formula & functional & remark & work of separation [J/m²] \\
\hline
film of hexagonal tungsten carbide (10$\bar{1}$0) on orthorhombic strontium pyroniobate (010) & ML-r2SCAN+rVV10 & this method failed a lab check & 0.6 \\